amorphous As₅Te₆₃Se₃₂ (at.%) by ML-r2SCAN with HSE06's shift (remark: a learned potential made the glass; this method failed a lab check) => estimated E_Tauc 0.62 eV
amorphous Y₂O₃–HfO₂ (40.8 mol% Y₂O₃, 59.2 mol% HfO₂) by ML-r2SCAN with HSE06's shift (remark: a learned potential made the glass; this method failed a lab check) => estimated E_Tauc 5.47 eV
amorphous Mg₁₂As₈₈ (at.%) by ML-r2SCAN with HSE06's shift (remark: a learned potential made the glass; this method failed a lab check) => estimated E_Tauc 1.17 eV
amorphous Hf₀.₉₇Al₀.₀₃O₀.₇₉N₀.₇₉ by ML-r2SCAN with HSE06's shift (remark: a learned potential made the glass; this method failed a lab check) => estimated E_Tauc 3.22 eV
amorphous CaO–ZrO₂–Al₂O₃–HfO₂ (46.7 mol% CaO, 34.4 mol% ZrO₂, 11.1 mol% Al₂O₃, 7.8 mol% HfO₂) by ML-r2SCAN with HSE06's shift (remark: a learned potential made the glass; this method failed a lab check) => estimated E_Tauc 5.43 eV
amorphous Nb₂O₅–La₂O₃–MgO (51.8 mol% Nb₂O₅, 30 mol% La₂O₃, 18.2 mol% MgO) by ML-r2SCAN with HSE06's shift (remark: a learned potential made the glass; this method failed a lab check) => estimated E_Tauc 4.51 eV
amorphous HfO₂–Ta₂O₅ (91.3 mol% HfO₂, 8.7 mol% Ta₂O₅) by ML-r2SCAN with HSE06's shift (remark: a learned potential made the glass; this method failed a lab check) => estimated E_Tauc 5.04 eV
amorphous Si49Ca41B10 oxynitride with 41% N by ML-r2SCAN with HSE06's shift (remark: a learned potential made the glass; this method failed a lab check) => estimated E_Tauc 4.99 eV